Estimates, from a fitted model

ML-estimated forbidden gap [eV]:
DyRh3Se6, 0.55
K3CeAs2S8, 2.14
LiSb(ClO4)2, 5.41
Yb1.97Eu0.03SO2, 3.71
Rb1.99K0.01Mo3Se3O16, 3.12
Cs7SrBi2B15O30, 3.85
YbAl0.75Nd2.25B4O12, 3.71
RbIO1.9Ag0.1F2, 3.02